SrO(100)/BaSnO3(110) by ML-r2SCAN+rVV10 with HSE06 band edges → valence offset (film less substrate) 1.8 eV
R-3m NaInSe2(01-12) on P-4m2 InGaP2(100) [zincblende (110)] by ML-r2SCAN+rVV10 with HSE06 band edges → valence offset (film less substrate) -1.0 eV
Fm-3m NaF(100) on F-43m AlAs(110), fit 3 by ML-r2SCAN+rVV10 with HSE06 band edges → valence offset (film less substrate) -5.2 eV
Fm-3m SrO(100) on Pbam PbZrO3(011) by ML-r2SCAN+rVV10 with HSE06 band edges → valence offset (film less substrate) 0.0 eV
LiF(100)/Ba2TiO4(10-1) by ML-r2SCAN+rVV10 with HSE06 band edges → valence offset (film less substrate) -3.0 eV
Ba2MgWO6(100)/cubic CdS(110) by ML-r2SCAN+rVV10 with HSE06 band edges → valence offset (film less substrate) -1.2 eV
CaF2(110)/HfSe2(0001) by ML-r2SCAN+rVV10 with HSE06 band edges → valence offset (film less substrate) -2.9 eV
R3m ZrCl2(0001) on Fd-3m Si(110), fit 2 by ML-r2SCAN+rVV10 with HSE06 band edges → valence offset (film less substrate) 0.4 eV
ZrOS(100)/InP(110) by ML-r2SCAN+rVV10 with HSE06 band edges → valence offset (film less substrate) -1.3 eV
InS(101)/SrTa4O11(10-12) by ML-r2SCAN+rVV10 with HSE06 band edges → valence offset (film less substrate) 2.4 eV
NiF2(110)/AlAs(110) by ML-r2SCAN+rVV10 with HSE06 band edges → valence offset (film less substrate) -3.1 eV
SnTe(100)/HgCdTe2(001) [zincblende (100)] by ML-r2SCAN+rVV10 with HSE06 band edges → valence offset (film less substrate) 0.8 eV